ML estimates for materials that may not exist.

Crystal & Theory & Remark & Result \\
\hline
GaN/Mg0.25Cd0.0625Zn0.6875O on ZnO(10−10) & ML-HSE06 + SOC & this method failed a lab check & valence-band edge of GaN above that of Mg$_{0.25}$Cd$_{0.0625}$Zn$_{0.6875}$O 0.20 eV \\
Al$_{0.0625}$Ga$_{0.9375}$As$_{0.4375}$Sb$_{0.5625}$/InAlP (In content 62.5%) heterojunction, pseudomorphic on InP(001) & ML-HSE06 + SOC & this method failed a lab check & valence-band edge of Al$_{0.0625}$Ga$_{0.9375}$As$_{0.4375}$Sb$_{0.5625}$ above that of In$_{0.625}$Al$_{0.375}$P 0.93 eV \\